To the reader: each result here is what a machine-learned model estimates the named functional would give, not a calculation or measurement. Some random noise has been added.

Question: For B on Si's site next to Se on Si's site in zinc-blende SiGe (F-43m, an ordered alloy), what is the pairing energy for neutral defects (positive means attraction) in ML-HSE06 hybrid DFT? Answer: 1.05 eV.
For a Pt–O defect pair (Pt_{Ge}–O_{i}) in zinc-blende SiGe (ordered alloy), ML-HSE06 hybrid DFT gives the association energy (positive means attraction) for neutral defects as -0.30 eV.
Modelling a pair made of a vanadium substitutional and platinum in an interstitial position in α-Ge with ML-HSE06 hybrid DFT, one finds that the pair binding energy (positive = bound) for neutral defects is 1.2 eV.
Checked the ML-HSE06 hybrid DFT complex binding energy (positive = bound) for neutral pair from neutral constituents for a nearest-neighbor Ni$_{\mathrm{Ge}}$–Al$_{\mathrm{i}}$ pair in Ge (germanium) and got about 2.9 eV.
If ML-HSE06 hybrid DFT is used for the defect in diamond cubic Si made by adding an extra S atom between lattice sites to the As2V cluster, the resulting interstitial detachment energy (cost of moving the added interstitial far from the cluster, all species neutral) is 3.7 eV.
